Estimates for ideal, clean interfaces

compound	method	remark	work of separation [J m⁻²]
P63/mmc Ru(0001) on Fd-3m Si(110)	estimated r2SCAN+rVV10	this method failed a lab check: work of separation	4.27
HfMo2(110) deposited on ZrS3(001)	estimated r2SCAN+rVV10	this method failed a lab check: work of separation	2.96
Na2Se(111) deposited on KHoS2(0001)	estimated r2SCAN+rVV10	-	0.54
Cu(110) deposited on rhombohedral LaAlO3(11-20)	estimated r2SCAN+rVV10	this method failed a lab check: work of separation	1.15
I4/mmm WSi2(110) on P63/mmc K3Sb(0001)	estimated r2SCAN+rVV10	this method failed a lab check: work of separation	0.83
Cmcm ScGe2(021) on Fm-3m Rh2P(110)	estimated r2SCAN+rVV10	-	2.74
P21/c XeF4(10-2) on Pnma YScO3(100)	estimated r2SCAN+rVV10	-	2.06
Na(100) deposited on NiMnSb(100)	estimated r2SCAN+rVV10	-	1.52
Y(0001) deposited on LaScO3(010)	estimated r2SCAN+rVV10	this method failed a lab check: a work of adhesion's change between two substrates	2.31
V(100) deposited on AlInP2(100) [zincblende (110)]	estimated r2SCAN+rVV10	this method failed a lab check: work of separation	3.22
Sc5Ge3(0001) deposited on La2O2Te(101)	estimated r2SCAN+rVV10	this method failed a lab check: work of separation	1.53
InTe(110) deposited on CsGeI3(11-20)	estimated r2SCAN+rVV10	this method failed a lab check: work of separation	0.3